Machine-learning estimates, not calculations

Calculations on In on Mg's site next to Li on Mg's site in MgO in Fm-3m with surrogate HSE06 yield a pair binding energy (> 0 is attractive) for neutral defects of 6.18 eV. With surrogate HSE06, we obtain for Fe on Si's site next to Sn on Si's site in 4H-SiC in P63mc a pair binding energy (> 0 is attractive) for neutral defects of 0.08 eV.